These notes report only estimates from a machine-learned model of what the named methods would give, not calculations or measurements. Some random noise has been added.

Method: surrogate r2SCAN+rVV10; property: relaxed work of separation (cost per unit area of detaching the film, with the impurity on the more favourable face); structure: the interface between Cr (110) and Ta-ended tungsten carbide-structured TaN (0001) containing an amount of H equivalent to 0.83 ML (remark: this method has passed no lab check, and failed one on pairs that react); value: about 3.0 J m-2.
Applied to a layer of Al (111) on a substrate of MoO$_2$ (010) with O at 13.7 atoms per nm² sandwiched between them (remark: this method has passed no lab check, and failed one on pairs that react), surrogate r2SCAN+rVV10 gives the work of adhesion (energy per area to part the interface into relaxed surfaces, leaving the impurity where the energy is lower) as about 3.4 J m-2.
Within surrogate r2SCAN+rVV10, the relaxed interfacial work of separation for CeO$_2$ (111) covered first with 13.5 atoms/nm² of Cl and then with Ir (111) (remark: this method failed a lab check: a work of adhesion's change between two substrates) comes to about 0.6 J m-2.
Property: interstitial-to-cluster binding energy; system: the Ru_i defect bound to a vacancy decorated with one Be on adjacent substitutional sites in silicon-I (remark: all defects neutral); surrogate hybrid DFT (HSE06) value: 4.08 eV.
